Machine-learning estimates, not calculations

ML-estimated HSE06 predicts that the Cu interstitial directly beside the H_i defect in α-quartz SiO2 has a fixed-charge binding energy (q = +3) of -1.79 eV.
surrogate HSE06 gives B on Hf's site next to Sn on Hf's site in baddeleyite-type HfO2 a Fermi-level-dependent binding energy at the host's own trapped hole's level of 0.35 eV.
surrogate HSE06 gives Al on C's site next to Be on Si's site in 4H-SiC in P63mc a binding energy evaluated at mid-gap of 1.52 eV.
ML-HSE06 gives a Fe interstitial beside F substituting for O in crystalline InGaZnO4, with Ga and Zn ordered in rows a E_B (neutral) of 0.21 eV.
ML-predicted HSE06 gives a single C atom replacing Ge in the first coordination shell of F substituting for Si in zinc-blende SiGe (an ordered alloy) a binding energy (positive if they attract) (between neutral defects) of 0.93 eV.
surrogate HSE06 gives the K_Hf-V_Hf complex in HfSiO4 in I41/amd a reaction energy gain for K_Hf(-3) + v_Hf(-2) → K_Hf–v_Hf(-5) of -0.13 eV.
ML-HSE06 predicts that Mg occupying one Sn site and N on the O sublattice on neighbouring sites in cassiterite (SnO2) has a complex binding energy, Mg_Sn(0) + N_O(+2) → Mg_Sn–N_O(+2) of 3.76 eV.
ML-estimated HSE06 gives Nb on the Ge sublattice immediately neighbouring one S atom in place of a host Ge atom in diamond-cubic Ge a pair binding energy for a Fermi level at the valence band's top of 0.5 eV.